Surrogate-model predictions

Compound, Symmetry, Case, Functional, Result
monoclinic HfO2, P21/c, single Hf vacancy and the O interstitial side by side, ML-HSE06, binding energy for v_Hf(0) + O_i(0) → v_Hf–O_i(0) 1.94 eV
silicon, -, "extra, interstitial Mn atom beside O replacing a Si atom", ML-estimated HSE06, binding energy (positive if they attract) (O_Si(-1) + Mn_i(0) → O_Si–Mn_i(-1)) 2.14 eV